A fitted model's guesses for materials that may not exist.

C(100) [Fd-3m] with a CuAl(001) [C2/m] overlayer
functional: ML-r2SCAN+rVV10
remark: this method failed a lab check
work of separation: 3.8 J/m²

PdF4(010) [Fdd2] with a BaTiF6(11-20) [R-3m] overlayer
functional: ML-r2SCAN+rVV10
remark: this method failed a lab check
work of separation: 0.5 J/m²

I4/mmm In(101) on Fm-3m La(100)
functional: ML-r2SCAN+rVV10
remark: this method failed a lab check
work of separation: 2.0 J/m²

PbTiO3(100) [P4mm] with an YPO4(110) [I41/amd] overlayer
functional: ML-r2SCAN+rVV10
remark: this method failed a lab check
work of separation: 1.0 J/m²

ZrO2(11-1) [P21/c] with an YB6(110) [Pm-3m] overlayer
functional: ML-r2SCAN+rVV10
remark: this method failed a lab check
work of separation: 1.7 J/m²

SrTiO3(100) [Pm-3m] with a ZnGa2O4(100) [Fd-3m] overlayer
functional: ML-r2SCAN+rVV10
remark: this method failed a lab check
work of separation: 2.0 J/m²

CuInSe2(101) [I-42d] with an AgInSe2(101) [I-42d] overlayer
functional: ML-r2SCAN+rVV10
remark: this method failed a lab check
work of separation: 0.7 J/m²

InSe(0001) [P63/mmc] with a KAuO2(010) [Pmmm] overlayer
functional: ML-r2SCAN+rVV10
remark: this method failed a lab check
work of separation: 0.2 J/m²

FeF2(101) [P42/mnm] with a HfZrO4(101) [P-1] [baddeleyite (-101)] overlayer
functional: ML-r2SCAN+rVV10
remark: this method failed a lab check
work of separation: 1.7 J/m²

AlSb(100) [F-43m] with an YMg(100) [Pm-3m] overlayer
functional: ML-r2SCAN+rVV10
remark: this method failed a lab check
work of separation: 2.5 J/m²

CuI(110) [F-43m] with an AgAlSe2(101) [I-42d] overlayer
functional: ML-r2SCAN+rVV10
remark: this method failed a lab check
work of separation: 0.4 J/m²

P4/mmm FePd(101) on R3m InSe(0001)
functional: ML-r2SCAN+rVV10
remark: this method failed a lab check
work of separation: 0.9 J/m²

AlWO4(20-1) [C2/m] with a HfW2(100) [Fd-3m] overlayer
functional: ML-r2SCAN+rVV10
remark: this method failed a lab check
work of separation: 2.9 J/m²

Fm-3m YH2(111) on Cm AlGa3N4(010) [wurtzite (11-20)]
functional: ML-r2SCAN+rVV10
remark: this method failed a lab check
work of separation: 1.7 J/m²

SiO2(100) [I-42d] with an Ag(111) [Fm-3m] overlayer
functional: ML-r2SCAN+rVV10
remark: this method failed a lab check
work of separation: 1.5 J/m²

Cu2GeS3(010) [Cc] with a PtS2(0001) [P-3m1] overlayer
functional: ML-r2SCAN+rVV10
remark: this method failed a lab check
work of separation: 0.3 J/m²

CoAl2O4(100) [Fd-3m] with a Ti2AlN(0001) [P63/mmc] overlayer
functional: ML-r2SCAN+rVV10
remark: this method failed a lab check
work of separation: 3.9 J/m²

YB6(111) [Pm-3m] with a ZrB12(111) [Fm-3m] overlayer
functional: ML-r2SCAN+rVV10
remark: this method failed a lab check
work of separation: 3.6 J/m²

SrSe(100) [Fm-3m] with a LuS(100) [Fm-3m] overlayer
functional: ML-r2SCAN+rVV10
remark: this method failed a lab check
work of separation: 0.6 J/m²

HfSiO4(110) [I41/amd] with a Nb3Si2(100) [P4/mbm] overlayer
functional: ML-r2SCAN+rVV10
remark: this method failed a lab check
work of separation: 1.5 J/m²

Sr3Ti2O7(001) [I4/mmm] with a Cs2O(10-14) [R-3m] overlayer
functional: ML-r2SCAN+rVV10
remark: this method failed a lab check
work of separation: 0.7 J/m²

Sr4P2O(001) [I4/mmm] with a BaAg2(011) [Imma] overlayer
functional: ML-r2SCAN+rVV10
remark: this method failed a lab check
work of separation: 0.7 J/m²

TaN(100) [Fm-3m] with a Co2MnSi(110) [Fm-3m] overlayer
functional: ML-r2SCAN+rVV10
remark: this method failed a lab check
work of separation: 3.1 J/m²

BaAl2Te4(100) [P4/nbm] with a PbO(100) [Pbcm] overlayer
functional: ML-r2SCAN+rVV10
remark: this method failed a lab check
work of separation: 0.2 J/m²

KO(110) [Cmce] with an AlN(11-20) [P63mc] overlayer
functional: ML-r2SCAN+rVV10
remark: this method failed a lab check
work of separation: 1.1 J/m²

Pm-3m TmAu(110) on Ima2 Ca2Ga2O5(010)
functional: ML-r2SCAN+rVV10
remark: this method failed a lab check
work of separation: 2.6 J/m²

ZnO(10-10) [P63mc] with an Al(111) [Fm-3m] overlayer
functional: ML-r2SCAN+rVV10
remark: this method failed a lab check
work of separation: 1.7 J/m²

Si(110) [Fd-3m] with a Ba3In2O6(001) [I4/mmm] overlayer
functional: ML-r2SCAN+rVV10
remark: this method failed a lab check
work of separation: 1.4 J/m²

CdTe(100) [F-43m] with a KCl(100) [Fm-3m] overlayer
functional: ML-r2SCAN+rVV10
remark: this method failed a lab check
work of separation: 0.3 J/m²

AlSb(100) [F-43m] with a MgGeAs2(110) [I-42d] overlayer
functional: ML-r2SCAN+rVV10
remark: this method failed a lab check
work of separation: 1.0 J/m²

SrO(100) [Fm-3m] with a WTe2(001) [Pmn21] overlayer, coincidence cell 2
functional: ML-r2SCAN+rVV10
remark: this method failed a lab check
work of separation: 0.4 J/m²

R-3m KPrTe2(10-14) on R3m BaTiO3(11-20)
functional: ML-r2SCAN+rVV10
remark: this method failed a lab check
work of separation: 0.8 J/m²